Machine-learning estimates, not calculations

crystal & functional & remark & work of separation [J/m²] \\
\hline
hexagonal Nb3S4(10-10)/rutile RuO2(110) stack & ML-predicted r2SCAN+rVV10 & - & 2.3 \\
Pmmn TaNi3(010) on Cmcm BaPd(010) & ML-predicted r2SCAN+rVV10 & - & 2.5 \\
Cmcm ZrGe2(010) on F-43m ZnS(100) & ML-predicted r2SCAN+rVV10 & this method failed a lab check: work of separation & 1.8 \\
tetragonal NbPd3(101)/rhombohedral Bi(01-15) stack & ML-predicted r2SCAN+rVV10 & - & 2.54 \\
L12 VRh3(100)/orthorhombic CoGe2(201) stack & ML-predicted r2SCAN+rVV10 & - & 4.25 \\
cubic PbTe(100)/orthorhombic Ca2Si(100) stack & ML-predicted r2SCAN+rVV10 & - & 0.89 \\
Ru(0001) in contact with PbWO4(001) (scheelite type) & ML-predicted r2SCAN+rVV10 & this method failed a lab check: a work of adhesion's change between two substrates & 1.25 \\
rock-salt CdO(100)/cubic BaS(100) stack & ML-predicted r2SCAN+rVV10 & - & 0.67 \\
cubic La(100)/L-Mg2NF(100) stack & ML-predicted r2SCAN+rVV10 & this method failed a lab check: work of separation & 1.34 \\
α-Ga(001)/cubic HfRu(110) stack & ML-predicted r2SCAN+rVV10 & - & 3.01 \\
tetragonal Ti4O5(001)/cubic AuZn(100) stack & ML-predicted r2SCAN+rVV10 & - & 1.81 \\
CuZn(110) in contact with Mo2C(101) (ζ-Fe2N type) & ML-predicted r2SCAN+rVV10 & this method has passed no lab check, and failed one on pairs that react & 3 \\
hexagonal Nb2AlC(0001)/cubic HfB12(111) stack & ML-predicted r2SCAN+rVV10 & - & 8.28 \\
cubic RbGeI3(100)/half-Heusler NbFeSb(100) stack & ML-predicted r2SCAN+rVV10 & - & 1.25 \\
cubic TiRu(110)/monoclinic HfS3(001) stack & ML-predicted r2SCAN+rVV10 & this method failed a lab check: work of separation & 2.27 \\
orthorhombic Sr2Sn(100)/cubic RbCl(100) stack & ML-predicted r2SCAN+rVV10 & - & 0.33 \\
cubic SrTiO3(110)/orthorhombic CaTiO3(001) stack & ML-predicted r2SCAN+rVV10 & - & 2.75 \\
orthorhombic YSi(001)/monoclinic Pb2O3(100) stack & ML-predicted r2SCAN+rVV10 & this method failed a lab check: work of separation & 1.88 \\
CrB-type TaB(111)/hexagonal Mg(0001) stack & ML-predicted r2SCAN+rVV10 & - & 2.44 \\
La(001) in contact with BN(110) (zinc blende structure) & ML-predicted r2SCAN+rVV10 & this method failed its lab check & 1.73 \\
bcc Mo(110)/tetragonal BaNb4O6(100) stack & ML-predicted r2SCAN+rVV10 & - & 3.37 \\
monoclinic As2Se3(010)/rhombohedral CsGeI3(11-20) stack & ML-predicted r2SCAN+rVV10 & - & 0.21 \\
RuAl(110) on Nb2C(01−11) (anti-CdI2 structure) & ML-predicted r2SCAN+rVV10 & this method has passed no lab check, and failed one on pairs that react & 4.18 \\
P4/mmm CuAu(110) on P41212 Ti5Si4(001) & ML-predicted r2SCAN+rVV10 & - & 3.24 \\
trigonal SiTe2(0001)/cubic HoTl(110) stack & ML-predicted r2SCAN+rVV10 & - & 1.48 \\
P-6m2 MoC(11-20) on Pm-3m CoAl(110) & ML-predicted r2SCAN+rVV10 & - & 3.8 \\
Ce(111) in contact with TaC(110) (rock salt type) & ML-predicted r2SCAN+rVV10 & this method has passed no lab check, and failed one on pairs that react & 4.55 \\
monoclinic Pd7Se2(100)/orthorhombic Cu2GeTe3(121) stack & ML-predicted r2SCAN+rVV10 & - & 1.74 \\
fcc Au(100)/tetragonal CaHCl(001) stack & ML-predicted r2SCAN+rVV10 & this method failed a lab check: work of separation & 0.37 \\
Fm-3m KCl(110) on R-3m RbNdS2(10-14) & ML-predicted r2SCAN+rVV10 & - & 0.36 \\
Pm-3m AuZn(111) on P63/mmc Ti3Al(10-10) & ML-predicted r2SCAN+rVV10 & - & 3.42 \\
Hf(0001) in contact with SiC(110) (zinc blende structure) & ML-predicted r2SCAN+rVV10 & this method failed its lab check & 4.1 \\